These calculated values have been blurred a little, so none is exact.

Note on migration of the Mo_{Au}–V_{Au} pair in gold (Au): formation energy of a vacancy with approximate r2SCAN is about 0.63 eV.
The approximate HSE06 value of the metastable transition level ε(2+/+) measured down from the CBM for a vacancy–Mg defect pair (VO–MgZn) in IGZO (InGaZnO4) (#10, long-range-ordered alloy) is 0.12 eV.
In this work, the ΔE vs. main interface site (Ga site, GaN atomic layer 1) for a substitutional Zn impurity (Al or Ga site) at the Al0.25Ga0.75N/GaN(0001) interface (impurity sheet density 2.85×10¹⁴ cm⁻²) at the approximate HSE06 level is about 0.0 eV.
Our approximate r2SCAN+rVV10 with HSE06 band edges estimate of the Φ_Bn for orthorhombic FeAl3Si2 (001) deposited on cubic BaO (100) (remark: this method failed a lab check: a barrier's change between two metals on one substrate) is about 0.62 eV.
The formation energy of a vacancy obtained with approximate r2SCAN for Pt migration by the vacancy mechanism in Nb (Im-3m, bcc, on Nb's site, paired with a vacancy of Nb) is 2.84 eV.
When P21 HfZrO4(001) [ferroelectric hafnia (100)] on R-3m Sb2Te3(0001) is treated with approximate r2SCAN+rVV10 with HSE06 band edges, the conduction band step from Sb2Te3 to HfZrO4 is 1.42 eV.
Based on approximate r2SCAN+rVV10 with HSE06 band edges, the valence band step from Mo0.5W0.5S2 to MoTeSe for a bilayer with MoxW1−xS2 (x = 0.5) on top of MoTeSe (remark: this method failed a lab check: barrier for holes) is estimated at about 0.29 eV.
Modelling a Σ3(111) grain boundary in W with substitutional S at the tight site (2-fold supercell) with approximate r2SCAN, one finds that the segregation energy per defect is about -3.01 eV.
Result for WSeTe on PdS2 (remark: this method failed a lab check: barrier for holes), approximate r2SCAN+rVV10 with HSE06 band edges level, valence band step from WSeTe to PdS2: -1.11 eV.
For a system consisting of Te migration by the vacancy mechanism in Ge (Fd-3m, diamond-cubic, on Ge's site, paired with a vacancy of Ge, charge -2), the approximate r2SCAN peak energy of the highest guest-atom jump is about 0.18 eV.
With exchange and correlation described by approximate r2SCAN with HSE06 band edges, the Φ_Bp for a ReSi/Si (111) Schottky junction, with Al segregation (remark: this method failed its lab check) is about 0.87 eV.
For Be3W deposited on Al2O3 (remark: a learned potential made the glass), approximate r2SCAN gives the work of adhesion W_ad for rigid separation as about 2.35 J/m^2.
The table lists the approximate HSE06 impurity transfer energy from bulk GaN to bulk AlN for a substitutional Si impurity (Al or Ga site) at the AlN/GaN(0001) interface (impurity sheet density 2.85×10¹⁴ cm⁻²) as about 0.59 eV.
The approximate r2SCAN prediction for the transition level ε(3-/4-) measured from the VBM of a Ge–F defect pair (GeAl–FO) in alpha-aluminum oxide (remark: some electrons of F_O–Ge_Al(-3) may be the host's own; some electrons of F_O–Ge_Al(-4) may be the host's own) is 6.9 eV.
For a system consisting of F_i at the Al0.25Ga0.75As/GaAs(001) heterointerface (impurity sheet density 1.56×10¹⁴ cm⁻²), the approximate HSE06 energy change on moving from the main interface site to an interstitial site in the interface is 0.03 eV.
Approximate r2SCAN interface segregation energy with respect to a bulk-like site in GaN for F_i at the In0.25Ga0.75N/GaN(0001) heterointerface (impurity sheet density 2.85×10¹⁴ cm⁻²): about -0.64 eV.
